Surrogate-model predictions for real and hypothetical materials

When K$_2$AlP$_2$S$_7$(100) (space group C2/m) is calculated with an ML model of the study of adsorption in HSE06+D4 (starting from r²SCAN's structures), the energy change on sulfur adsorption using the HSE06 hybrid functional with Grimme's D4 dispersion is 0.88 eV.